According to ML-r2SCAN meta-GGA, the (110) facet of AlCo3 (space group Immm, #71) has a surface energy per unit area of 2.32 J/m2.
At the ML-DFT (PBEsol) level, the (100) surface of Hf6NbBC (space group C2/m) shows a surface energy per unit area of 2.07 J/m2.
According to ML-r2SCAN+U, the (100) facet of Ba2Fe(TaO4)2 (space group P2_1/c, #14) has a surface energy per unit area of 0.86 J/m2.
According to ML-r2SCAN+rVV10, the (130) facet of Y3SbP2 (space group Immm, #71) has a surface energy per unit area of 0.84 J/m2.